Approximate values from a learned model for materials that may not exist (not calculations):

When Mo (110) on a KTaO$_3$ (110) (cubic perovskite structure) substrate is calculated with ML-r2SCAN+rVV10 (remark: this method failed a lab check), the work of separation is 1.7 J/m².
We ran ML-r2SCAN+rVV10 on Al3Sc(111) on NaF(001) (rock salt structure) (remark: this method failed a lab check) and found that its work of separation is 0.4 J/m².